Approximate values: calculated results with some random noise added.

We consider the InP/In0.375Al0.125Ga0.5As heterojunction, strained to InP (001), for which the approximate HSE06 with spin–orbit coupling hole barrier from InP into In0.375Al0.125Ga0.5As is -0.26 eV.
The approximate HSE06 with spin–orbit coupling value of the hole barrier from ZnS0.3125Se0.6875 into Hg0.5625Mg0.4375S for the ZnSe0.6875S0.3125/Mg0.4375Hg0.5625S heterojunction, strained to GaAs (001) is 0.7 eV.
The approximate HSE06 with spin–orbit coupling functional places the hole barrier from Hg0.3125Cd0.6875S into MgS0.5625Se0.125Te0.3125 for the Cd0.6875Hg0.3125S/MgS0.5625Se0.125Te0.3125 heterojunction, strained to InP (001) at -0.37 eV.
The approximate HSE06 with spin–orbit coupling number for the hole barrier from Zn0.5625Cd0.4375S into ZnS0.5625Te0.4375 of the Cd0.4375Zn0.5625S/ZnTe0.4375S0.5625 heterojunction, strained to GaAs (001) is about -0.95 eV.
The hole barrier from GaAs into In0.0625Al0.9375P0.5625Sb0.4375 for GaAs/In0.0625Al0.9375P0.5625Sb0.4375 on GaAs(110), according to approximate HSE06 with spin–orbit coupling, is about -0.28 eV.
Modelling the InAs/InP0.5625As0.4375 heterojunction, strained to InAs0.4375P0.5625 (001) with approximate HSE06 with spin–orbit coupling, one finds that the hole barrier from InAs into InAs0.4375P0.5625 is 0.4 eV.
Evaluating the hole barrier from In0.375Al0.625P into In0.625Al0.375P for the Al0.625In0.375P/Al0.375In0.625P heterojunction, strained to GaAs (001) with approximate HSE06 with spin–orbit coupling gives about -0.41 eV.
The hole barrier from GaAs0.5625Sb0.4375 into GaAs0.75P0.25 for the GaSb0.4375As0.5625/GaP0.25As0.75 heterojunction, strained to GaAs (001), according to approximate HSE06 with spin–orbit coupling, is 0.49 eV.
Approximate HSE06 with spin–orbit coupling puts the hole barrier from In0.5Ga0.5As0.5Sb0.5 into In0.5Al0.5P0.3125Sb0.6875 for the In0.5Ga0.5As0.5Sb0.5/In0.5Al0.5P0.3125Sb0.6875 heterojunction, strained to GaSb (001) at 0.02 eV.
